Neither calculated nor measured, every value below is a machine-learned model's estimate of what the named method would find. Some random noise has been added.

For the Sn(100)-on-Mo2B(101) (CuAl2 type) interface carrying N at a coverage of 1.08 ML (remark: not checked against measurements), the relaxed separation work at the estimated DFT (r2SCAN) level of theory is 0.84 J/m^2.
Estimated r2SCAN+rVV10 predicts the relaxed film-substrate work of separation for the Sc(0001)/Si2N2O(110) (sinoite type) interface with 7.9 atoms/nm² of Zr (remark: this method failed its lab check) to be 2.66 J/m^2.
System: the (Zn_Hf–S_i) defect complex in monoclinic ordered Hf0.5Zr0.5O2 (Pc, chemically ordered alloy); functional: estimated hybrid DFT (HSE06); complex binding energy for neutral defects (> 0 is attractive): 3.5 eV.
This section concerns the Fᵢ–N_{O} center in wurtzite BeO (P6₃mc), whose pair binding energy for neutral pair from neutral constituents (positive if bound) in estimated hybrid DFT (HSE06) is about 3.7 eV.
For the segregation energy (energy change on moving the dopant from inside the semiconductor to its most stable interface site) of substitutional Be placed at the Ni3Ge-on-Si(001) interface (remark: an idealized interface), estimated DFT (r2SCAN) yields -2.0 eV.
The incremental binding energy (separate cluster and interstitial minus the combined complex, all neutral) for a vacancy whose nearest neighbours include one Ge in diamond cubic Si after capturing an extra N atom between lattice sites, according to estimated hybrid DFT (HSE06), is about 4.3 eV.
Method: estimated DFT (r2SCAN); property: dopant segregation energy; structure: Mg at a site normally held by Ge in the interfacial region of PdIn/Ge(001) (remark: an idealized interface); value: -2.18 eV.
If you need the pairing energy (neutral pair from neutral constituents, energy released on pairing) for the C_{O}–F_{i} center in α-quartz germania (P3121), estimated hybrid DFT (HSE06) gives 4.0 eV.
System: a complex of a Mn interstitial and a H interstitial in c-boron nitride; functional: estimated hybrid DFT (HSE06); binding energy (positive if they attract) (between neutral defects): 2.2 eV.
For a system consisting of Ba$_{\mathrm{Si}}$–Cl$_{\mathrm{i}}$ in silicon (Si), the estimated hybrid DFT (HSE06) E$_{b}$ (energy cost of separating the pair) for neutral pair from neutral constituents is 2.4 eV.
The estimated DFT (r2SCAN) number for the interface segregation energy (referenced to the dopant inside the semiconductor, negative if the best interface site attracts it) of interstitial Mn at the Si(110) face beneath a layer of ScCo (remark: an idealized interface) is -1.81 eV.
